Estimates for ideal, clean interfaces

According to ML-estimated r2SCAN+rVV10, BaSnO3 (100) with a Be (0001) overlayer (remark: this method failed a lab check: work of separation) has a work of separation of 1.95 J/m².

According to ML-estimated r2SCAN+rVV10, NbB (111) with a Ta2B (101) overlayer has a work of separation of 7.84 J/m².

At the ML-estimated r2SCAN+rVV10 level, Fm-3m Ag(110) on I-42d AgAlS2(101) (remark: this method failed a lab check: work of separation) shows a work of separation of 1.22 J/m².

At the ML-estimated r2SCAN+rVV10 level, Hf5Ge3 (10-10) with a PrPt2 (110) overlayer shows a work of separation of 4.19 J/m².

At the ML-estimated r2SCAN+rVV10 level, Ta2N (10-10) with a ThN (100) overlayer shows a work of separation of 4.3 J/m².

According to ML-estimated r2SCAN+rVV10, an Al (111) coating on OsO2 (101) (rutile structure) (remark: this method has passed no lab check, and failed one on pairs that react) has a work of separation of 3.26 J/m².

At the ML-estimated r2SCAN+rVV10 level, Zr2Ni (101) with a Ni (110) overlayer shows a work of separation of 4.55 J/m².

At the ML-estimated r2SCAN+rVV10 level, CoPt (001) with a Ni3B (011) overlayer shows a work of separation of 4.38 J/m².

According to ML-estimated r2SCAN+rVV10, Co2Si (101) with a Zr2Si (211) overlayer has a work of separation of 4.56 J/m².

At the ML-estimated r2SCAN+rVV10 level, TiO2 (112) (I41/amd) with a tetragonal ZrO2 (100) overlayer shows a work of separation of 1.09 J/m².

According to ML-estimated r2SCAN+rVV10, rhombohedral InSe (0001) with a BaSiO3 (001) overlayer has a work of separation of 0.27 J/m².

At the ML-estimated r2SCAN+rVV10 level, Rh(001) on Li2O(111) (antifluorite structure) (remark: this method failed a lab check: a work of adhesion's change between two substrates) shows a work of separation of 1.05 J/m².

At the ML-estimated r2SCAN+rVV10 level, Ti3B4 (001) with a Nb2C (100) overlayer shows a work of separation of 3.99 J/m².

At the ML-estimated r2SCAN+rVV10 level, LaSeF (0001) with a RuAl (100) overlayer (remark: this method failed a lab check: work of separation) shows a work of separation of 1.15 J/m².

According to ML-estimated r2SCAN+rVV10, Rh (111) with a BaMoO3 (100) overlayer has a work of separation of 2.62 J/m².

At the ML-estimated r2SCAN+rVV10 level, cubic ZnS (110) with a ThTe (111) overlayer (remark: this method failed a lab check: work of separation) shows a work of separation of 1.49 J/m².

According to ML-estimated r2SCAN+rVV10, hexagonal La (0001) with an Os (10-11) overlayer has a work of separation of 4.02 J/m².

At the ML-estimated r2SCAN+rVV10 level, La2Pd2O5 (100) with an AlInN2 (110) [wurtzite (10-10)] overlayer shows a work of separation of 2.07 J/m².

According to ML-estimated r2SCAN+rVV10, a Rh (111) coating on Nb2C (0001) (anti-CdI2 structure) (remark: this method has passed no lab check, and failed one on pairs that react) has a work of separation of 6.01 J/m².

According to ML-estimated r2SCAN+rVV10, Ga2Se3 (010) with a SrZnO2 (101) overlayer has a work of separation of 0.87 J/m².

At the ML-estimated r2SCAN+rVV10 level, a Re (0001) coating on ScPO4 (100) (zircon structure) (remark: this method failed a lab check: a work of adhesion's change between two substrates) shows a work of separation of 0.81 J/m².

At the ML-estimated r2SCAN+rVV10 level, P-6m2 WC(11-20) on P63/mmc Os(10-11) shows a work of separation of 6.44 J/m².

According to ML-estimated r2SCAN+rVV10, an Ag (111) coating on CaWO4 (112) (scheelite structure) (remark: this method failed a lab check: a work of adhesion's change between two substrates) has a work of separation of 0.58 J/m².

According to ML-estimated r2SCAN+rVV10, I4/mmm Bi2O2Se(101) on R-3m CdCl2(0001) has a work of separation of 0.26 J/m².